The numbers that follow are not calculations or measurements: all are machine-learned estimates of what the specified method would give. Some random noise has been added.

If estimated r2SCAN is used for Mg on the Ge sublattice sitting between the LaGe film and the Ge(110) surface (remark: an idealized interface), the resulting best-site segregation energy is about -1.9 eV.
Note on a bismuth substitutional on oxygen paired with aluminum in an interstitial position in anatase titanium dioxide (#141): binding energy of the complex (neutral defects, isolated defects minus complex) with estimated HSE06 is 1.21 eV.
For the work of separation after relaxation of the Ti(0001)/CaF$_{2}$(111) interface after the addition of H at 3/4 monolayer coverage (remark: this method failed a lab check: a work of adhesion's change between two substrates), estimated r²SCAN+rVV10 yields 0.48 J/m^2.
The short answer is that the estimated HSE06 total binding energy for a vacancy whose nearest neighbours include three Si in α-Ge (remark: all defects neutral) is 0.16 eV.
Estimated r²SCAN+rVV10 puts the work of separation for a film of W(110) on Sc$_{2}$O$_{3}$(110) with 8.8 atoms/nm² of S at the interface (remark: this method failed a lab check: a work of adhesion's change between two substrates) at 0.8 J/m^2.
What does estimated HSE06 give for the binding energy (positive if they attract) (between neutral defects) of a nearest-neighbor Al(Sc)–B(i) pair in cubic Sc2O3 (Ia-3)? 0.9 eV.
For the (Hf_Ge + B_Si) complex in zinc blende SiGe (an ordered alloy), estimated HSE06 gives the pairing energy (> 0 is attractive) for neutral defects as 0.78 eV.
For N substituting for Ge at the interface between ErSi (CrB type) and Ge(001) (remark: an idealized interface), the best-site segregation energy (interface minus semiconductor interior) expected from estimated r2SCAN is -3.40 eV.
When the O interstitial at the interface of VRh (relaxed from COD 1523175) on Ge(111) (remark: an idealized interface) is treated with estimated r2SCAN, the segregation energy per atom (most stable interface position minus a position inside the semiconductor) is about -1.4 eV.
The table lists the estimated r2SCAN relaxed separation energy per unit area for the Al(001)/VN(001) stack with Cl impurities at 2.7e14 cm⁻² between the layers (remark: not checked against measurements) as 0.5 J/m^2.
Using estimated r²SCAN+rVV10, we find that the interfacial work of separation (both surfaces relaxed, impurity retained by the one that binds it more strongly) for Pb(111)/AlF$_{3}$(01-12) with H at an areal density of 3.1 nm^-2 between film and substrate (remark: this method failed a lab check: a work of adhesion's change between two substrates) is about 0.3 J/m^2.
Going by estimated r²SCAN+rVV10, the separation energy per unit area (after relaxation, impurity kept on the side that minimizes the energy) for the Sn(100)/β-gallia-structured Ga$_{2}$O$_{3}$(100) boundary decorated with a sheet density of 8.9e14 Zr atoms per cm² (remark: this method failed a lab check: a work of adhesion's change between two substrates) should be about 2.09 J/m^2.
Turning to a V_Si-Hf_Si pair in zinc-blende SiGe (F-43m, no. 216, ordered alloy), the estimated HSE06 pairing energy (neutral defects, positive = bound) amounts to 2.6 eV.
This section concerns a defect pair of a Mn atom occupying an Al lattice site and interstitial vanadium in θ-Al2O3 (C2/m), whose E_b (neutral defects, isolated defects minus complex) in estimated HSE06 is 4.0 eV.
